Estimates for ideal, clean interfaces

{"formula": "orthorhombic ZrSi(010)/tetragonal Cu2HgGeS4(110)", "xc": "surrogate r2SCAN+rVV10", "remark": "this method failed a lab check: work of separation", "work of separation [J/m²]": 1.5}
{"formula": "cubic Sc3InN(100)/cubic GaN(110)", "xc": "surrogate r2SCAN+rVV10", "remark": "this method failed a lab check: work of separation", "work of separation [J/m²]": 2.94}
{"formula": "I4/mcm Mo5Si3(110) on R-3m LiPb(01-12)", "xc": "surrogate r2SCAN+rVV10", "work of separation [J/m²]": 1.98}
{"formula": "orthorhombic CaSO4(010)/Nowotny–Juza LiZnN(100)", "xc": "surrogate r2SCAN+rVV10", "work of separation [J/m²]": 0.47}
{"formula": "orthorhombic Pd7Se4(100)/monoclinic Ni5Ge3(110)", "xc": "surrogate r2SCAN+rVV10", "work of separation [J/m²]": 2.78}
{"formula": "Fm-3m YH2(110) on Cmc21 Si2N2O(110)", "xc": "surrogate r2SCAN+rVV10", "remark": "this method failed a lab check: work of separation", "work of separation [J/m²]": 2.24}
{"formula": "rutile-structured OsO2(110) covered by Ag(001)", "xc": "surrogate r2SCAN+rVV10", "remark": "this method has passed no lab check, and failed one on pairs that react", "work of separation [J/m²]": 1.48}
{"formula": "orthorhombic YGe(001)/orthorhombic LaScO3(001)", "xc": "surrogate r2SCAN+rVV10", "remark": "this method failed a lab check: work of separation", "work of separation [J/m²]": 1.63}